Estimates only: a machine-learned model predicted what each named method would give, and no value below is a calculation or measurement. Some random noise has been added.

Note on Ir(111) bonded to Al-ended 312 MAX-type Ti3AlC2(0001) with 7.0 atoms/nm² of Zr in between (remark: this method has passed no lab check, and failed one on pairs that react): work of separation (relaxed, with the impurity staying on whichever surface gives the lower energy) with ML-r2SCAN+rVV10 is 2.7 J/m2.
Within ML-r2SCAN+rVV10, the relaxed separation work for the TiN(001)/Mo-ended CuAl2-type Mo2B(001) interface after the addition of 0.38 ML of Mn (remark: this method has passed no lab check, and failed one on pairs that react) comes to about 3.5 J/m2.
Based on ML-r2SCAN+rVV10, the interfacial work of separation for the Mo(110)-on-Sr-ended SrHfO3(010) (orthorhombic perovskite structure) interface carrying O at 12.0 atoms per nm² (remark: this method failed a lab check: a work of adhesion's change between two substrates) is estimated at 1.1 J/m2.
Within the ML-r2SCAN approximation, the interfacial work of separation for the interface between Ag(111) and TaN(10-11) (ε-TaN structure) containing 0.55 ML of S (remark: not checked against measurements) takes the value 0.6 J/m².
When the Mo(110)/LaAlO3(10-10) (rhombohedral perovskite structure) interface with B at a coverage of 0.60 ML (remark: this method failed a lab check: a work of adhesion's change between two substrates) is treated with ML-r2SCAN+rVV10, the film-substrate work of separation (including relaxation, with the impurity remaining on the surface where it is more stable) is 1.17 J/m2.
The predicted impurity-modified work of separation for Ir(111) deposited over B at an areal density of 8.5 nm^-2 on SrF2(110) (fluorite structure) (remark: this method failed a lab check: a work of adhesion's change between two substrates), using ML-r2SCAN+rVV10, is 1.5 J/m2.
The table lists the ML-r2SCAN+rVV10 relaxed work of adhesion for an interface holding 13.5 atoms/nm² of Ti between Bi(0001) and SiO2(110) (rutile structure) (remark: this method failed a lab check: a work of adhesion's change between two substrates) as 1.5 J/m².
Turning to Tl(0001) on OsB2(110) (ruthenium diboride structure) with a sheet density of 9.7e14 F atoms per cm² between them (remark: not checked against measurements), the ML-r2SCAN relaxed separation work amounts to about 0.5 J/m2.
The table lists the ML-r2SCAN+rVV10 work of separation (relaxed separated slabs minus the joined interface, per unit area, with the impurity on its preferred side) for the Zr(0001)/FeB-type TiSi(110) interface with 12.8 atoms of H per square nanometre (remark: this method has passed no lab check, and failed one on pairs that react) as 2.6 J/m2.
In the ML-r2SCAN description of MgO(110) (rock salt structure) covered first with 10.7 atoms of F per square nanometre and then with K(110) (remark: not checked against measurements), the relaxed separation work is 1.2 J/m2.
Applied to the In(101)/SrO(001) (rock salt structure) junction incorporating a sheet density of 1.2e15 F atoms per cm² (remark: not checked against measurements), ML-r2SCAN gives the interfacial work of separation as 1.0 J/m².
When the Au(111)/Pd-ended PdCoO2(0001) (delafossite structure) interface with 8.3 atoms of Si per square nanometre (remark: not checked against measurements) is treated with ML-r2SCAN, the interfacial work of separation is 2.2 J/m².
The entry for the Bi(0001)/MgB-ended aluminium diboride-type MgB2(10-14) stack with 2.9 atoms of B per square nanometre between the layers (remark: not checked against measurements) records the ML-r2SCAN relaxed interfacial work of separation as 1.0 J/m2.
